Estimates for ideal, clean interfaces

YAg(111)/NdB6(111) interface by estimated r2SCAN+rVV10 -> work of interfacial separation 2.05 J m-2